ML-r²SCAN with hybrid band edges gives amorphous Hf0.7Ge0.3O2 on Si (remark: a learned potential made the glass; this method failed a lab check) a conduction band discontinuity ΔEc (positive if higher in Hf0.7Ge0.3O2) of 1.35 eV.
ML-r²SCAN with hybrid band edges gives the Si–a-La2Zr2O7 interface (remark: a learned potential made the glass; this method failed a lab check) a conduction band discontinuity ΔEc (positive if higher in La2Zr2O7) of 1.68 eV.
ML-r²SCAN with hybrid band edges gives the SiGe–a-Ta0.9La0.1O2.4 interface (remark: a learned potential made the glass; this method failed a lab check) a conduction band discontinuity ΔEc (positive if higher in Ta0.9La0.1O2.4) of 1.08 eV.
ML-r²SCAN with hybrid band edges gives amorphous Al0.9Ho0.1O0.91N0.39 on monolayer MoSe2 (remark: a learned potential made the glass; this method failed a lab check; 4f levels left out) a conduction band discontinuity ΔEc (positive if higher in Al0.9Ho0.1O0.91N0.39) of 1.71 eV.